Estimates for ideal, clean interfaces

| Crystal | Functional | Remark | Work per unit area to separate the interface into two free surfaces [J m⁻²] |
|---|---|---|---|
| WB2(10-12) (P63/mmc)/InF3(0001) (R-3c) stack | estimated r2SCAN+rVV10 | this method failed a lab check: work of separation | 1.2 |
| Pt2Ge(10-10) (P-62m)/TlBr(110) (Pm-3m) stack | estimated r2SCAN+rVV10 | this method failed a lab check: work of separation | 0.84 |
| Ca(100) (Fm-3m)/Ac(110) (Fm-3m) stack | estimated r2SCAN+rVV10 | - | 1.15 |
| ScB12(110) (Fm-3m)/LuS(100) (Fm-3m) stack | estimated r2SCAN+rVV10 | - | 2.69 |
| TmAu(100) (Pm-3m)/Li2Se(111) (Fm-3m) stack | estimated r2SCAN+rVV10 | this method failed a lab check: work of separation | 0.9 |
| ZrSi(111) (Cmcm)/NiSb2(010) (Pnnm) stack | estimated r2SCAN+rVV10 | - | 1.56 |
| GaGeTe(0001) (R-3m)/MgS(100) (Fm-3m) stack | estimated r2SCAN+rVV10 | - | 0.29 |
| YB2(11-20) (P6/mmm)/HfGe2(010) (Cmcm) stack | estimated r2SCAN+rVV10 | - | 3.02 |
| ZrMo2O8(001) (C2/c)/AlGaAs2(100) (P-4m2) [zincblende (110)] stack | estimated r2SCAN+rVV10 | - | 0.98 |
| NbTe2(10-1) (C2/m)/CaMg2Sb2(10-11) (P-3m1) stack | estimated r2SCAN+rVV10 | this method failed a lab check: work of separation | 0.33 |
| Pnma IrSi(011) on I4/mcm Zr2Si(101) | estimated r2SCAN+rVV10 | - | 3.92 |
| YPt3(111) (Pm-3m)/Co2AlSi2(0001) (P-3m1) stack | estimated r2SCAN+rVV10 | - | 3.31 |
| Ni2Si(001) (Pnma)/Li(100) (Im-3m) stack | estimated r2SCAN+rVV10 | - | 2.61 |
| MgF2(110) (P42/mnm)/SrBi2O4(100) (C2/m) stack | estimated r2SCAN+rVV10 | - | 0.34 |
| SrN6(001) (Fddd)/NaBr(100) (Fm-3m) stack | estimated r2SCAN+rVV10 | - | 0.25 |
| BaSe3(100) (P-421m)/CdSe(10-10) (P63mc) stack | estimated r2SCAN+rVV10 | - | 0.74 |
| P63/mmc Co(0001) on P63/mcm Nb5N6(0001) | estimated r2SCAN+rVV10 | - | 2.56 |
| WSi2(101) (I4/mmm)/Nb3Te4(10-10) (P63/m) stack | estimated r2SCAN+rVV10 | - | 1.58 |
| Fm-3m Cs2GeF6(110) on F-43m BP(110) | estimated r2SCAN+rVV10 | - | 0.43 |
| Nb21S8(110) (I4/m)/Al(110) (Fm-3m) stack | estimated r2SCAN+rVV10 | - | 3.89 |
| Ag(110) (Fm-3m)/PtP2(110) (Pa-3) stack | estimated r2SCAN+rVV10 | this method failed a lab check: work of separation | 2.17 |
| LuRh2(100) (Fd-3m)/Nb3Au(111) (Pm-3n) stack | estimated r2SCAN+rVV10 | - | 4.52 |
| Mo3Si(111) (Pm-3n)/BAs(111)A (F-43m) stack | estimated r2SCAN+rVV10 | this method failed a lab check: work of separation | 3.64 |
| Fm-3m Ca(110) on Pnma LaGaO3(100) | estimated r2SCAN+rVV10 | this method failed a lab check: work of separation | 1.78 |